Estimated by a model fitted to DFT

hexagonal PtSn(10$\bar{1}$1)/tetragonal PdS(001) junction | ML-estimated r2SCAN+rVV10 (remark: this method failed a lab check: work of separation) | interfacial work of separation 2.02 J/m2
hexagonal TaB$_2$(10$\bar{1}$1)/antifluorite Na$_2$O(110) junction | ML-estimated r2SCAN+rVV10 (remark: this method failed a lab check: work of separation) | interfacial work of separation 1.18 J/m2
cubic TiRu(100)/tetragonal GeO$_2$(100) junction | ML-estimated r2SCAN+rVV10 (remark: this method failed a lab check: work of separation) | interfacial work of separation 4.4 J/m2
tetragonal YSi$_2$(001)/rhombohedral KErS$_2$(0001) junction | ML-estimated r2SCAN+rVV10 (remark: this method failed a lab check: work of separation) | interfacial work of separation 0.32 J/m2
tetragonal HfO$_2$(100)/cubic Li$_2$Se(110) junction | ML-estimated r2SCAN+rVV10 | interfacial work of separation 0.97 J/m2
tetragonal TaAs(001)/spinel MgIn$_2$S$_4$(100) junction | ML-estimated r2SCAN+rVV10 (remark: this method failed a lab check: work of separation) | interfacial work of separation 2.45 J/m2
hexagonal Ti(0001)/hexagonal BaAg$_5$(0001) junction | ML-estimated r2SCAN+rVV10 | interfacial work of separation 3.07 J/m2
bct Pa(110)/fcc Cu(111) junction | ML-estimated r2SCAN+rVV10 | interfacial work of separation 3.59 J/m2
P6/mmm NbAu2(11-20) on P63/mcm Hf5Ge3(10-10) | ML-estimated r2SCAN+rVV10 | interfacial work of separation 4.28 J/m2
orthorhombic NiSi(001)/hexagonal NbB$_2$(10$\bar{1}$1) junction | ML-estimated r2SCAN+rVV10 | interfacial work of separation 2.72 J/m2
cubic BaF$_2$(110)/rhombohedral KHoS$_2$(10$\bar{1}$4) junction | ML-estimated r2SCAN+rVV10 | interfacial work of separation 0.67 J/m2
cubic LaTe(100)/L12 ScRh$_3$(111) junction | ML-estimated r2SCAN+rVV10 | interfacial work of separation 2.52 J/m2